Machine-learning estimates for known or invented materials.

crystal; symmetry; system; functional; remark; result
amorphous Al93Ca7 oxynitride with 17% N; -; -; ML-r2SCAN+rVV10; a learned potential made the glass; E 161 GPa
Re contact on ZnO(0001); -; -; ML-r2SCAN meta-GGA; -; interfacial energy σ 1.24 J/m2
InTl2Ge2F9; P2_1/c, No. 14; T = 300 K; ML-r2SCAN meta-GGA; -; monoisotopic lattice thermal conductivity 0.42 W m⁻¹ K⁻¹
Sr3Y4V2O16; C2; Sr migration by the vacancy mechanism, charge: 2, path: the easiest; ML-r2SCAN on a learned potential's paths; -; migration barrier 1.40 eV
Ag3SbO3(3-2-12) surface; R-3, No. 148; -; ML-r2SCAN meta-GGA; -; surface energy γ 0.38 J/m2
In0.1875Al0.125Ga0.6875As/InP0.375As0.625, (001) orientation, at the in-plane lattice constant of In0.81Al0.19As; -; -; ML-HSE06+SOC; this method failed a lab check; conduction band step from In0.1875Al0.125Ga0.6875As to InAs0.625P0.375 -0.13 eV
(Lu,Tc)O_x-inserted amorphous SiO2/HfO2 (inserted cations: 75% Lu, 25% Tc); -; -; ML-r2SCAN meta-GGA; "a learned potential made the glass; this method failed a lab check; the HfO2 is largely crystalline"; shift in threshold voltage -0.218 V
Ru6CaO12(100) surface; P4/n, No. 85; -; ML-RPBE; -; RPBE-calculated hydrogen adsorption energy ΔE_H* -0.83 eV
Mg2HgCrO6; P-1; -; ML-r2SCAN and r2SCAN+rVV10; -; total (electronic + ionic) dielectric constant 9.0
RuO2(110) (P4_2/mnm)/Bi2TeO5(100) (Aem2) interface; -; -; ML-r2SCAN+rVV10; this method failed a lab check; ideal work of separation 0.89 J/m2
SnNa2BrCl3; Cc, No. 9; -; ML-G0W0 with spin-orbit coupling; -; predicted band gap 4.25 eV
interface between CuZn(110) and CaTiO3(001); -; -; ML-r2SCAN+rVV10 with HSE06 band edges; -; barrier height Φ_Bn 0.27 eV
1L-BiOCl in contact with Pd(110); -; -; ML-r2SCAN+rVV10 with HSE06 band edges; this method failed a lab check; barrier height Φ_Bn 0.01 eV
InGa3Sn4Te8; Cmmm; -; ML-HSE06 hybrid DFT; -; predicted band gap 0.00 eV
Mo3Se2(01-12) surface; R-3m, No. 166; -; ML-r2SCAN+rVV10; -; surface energy γ 0.74 J/m2
SiC0.075 glass (mass density 2.244 g cm⁻³); -; -; ML-r2SCAN+rVV10; a learned potential made the glass; E 117 GPa
RbScSe2; R-3m; -; ML-r2SCAN meta-GGA; -; effective mass of a hole (m*_h) 0.58 m₀
trisilicon tetranitride (Si3N4); P6_3/m, No. 176; substitutional Zn on the Si site (Zn(Si)); an ML model of the study of a defect (r2SCAN, against HSE06's band edges); further charges may be stable; E_f(defect) at E_F = (E_V + E_C)/2 for the most favorable chemical potentials 2.40 eV
TaAsS glass (atomic ratio Ta:As:S = 69:27:4); -; -; ML-r2SCAN+rVV10; a learned potential made the glass; mass per unit volume 13.69 g/cc
ZnS2; Pa-3; (100) surface; ML-r2SCAN meta-GGA; -; IP 5.38 eV
GaZr4Ge; I422, No. 97; -; ML-r2SCAN meta-GGA; -; Drude plasma frequency 3.49 eV
ordered AgAlTe1.5S0.5; C2, No. 5; substitutional Sb on the Te site (Sb(Te)); ML-DD-RSH-CAM; further charges may be stable; (0/−1) charge transition level above the VBM 0.91 eV
Rh; Fm-3m; dilute Al solute; ML-r2SCAN meta-GGA; -; enthalpy of solution from the pure element -2.01 eV
Zn2NiMgSr; Imm2, No. 44; -; ML-r2SCAN meta-GGA; -; Drude plasma frequency 5.17 eV
MgTeS glass (atomic ratio Mg:Te:S = 16:62:22); -; -; ML-r2SCAN+rVV10; a learned potential made the glass; mass per unit volume 4.83 g/cc
a-HfO2/Sb3Ti interface; -; -; ML-r2SCAN meta-GGA; "a learned potential made the glass; this method failed a lab check"; effective work function 4.30 eV
1L-BiOCl in contact with Mg(10-10); -; -; ML-r2SCAN+rVV10 with HSE06 band edges; this method failed a lab check; barrier height Φ_Bn -0.52 eV
Al4Pd3PtSr2; P-4m2, No. 115; -; ML-r2SCAN meta-GGA; -; Drude plasma frequency 4.76 eV
amorphous Se77Sc23 oxide; -; -; an ML model of a learned potential; -; density (d) 3.64 g/cc
La9B3C6I5; Pmmn, No. 59; -; ML-r2SCAN meta-GGA; -; predicted band gap 0.00 eV
Si24.9Y6.8Ta2.4O65.9 glass; -; -; ML-r2SCAN meta-GGA; a learned potential made the glass; predicted bandgap with tail states 4.41 eV
SrPd2(100) (Fd-3m)/CsBr(110) (Pm-3m) interface; -; -; ML-r2SCAN+rVV10; this method failed a lab check; ideal work of separation 0.61 J/m2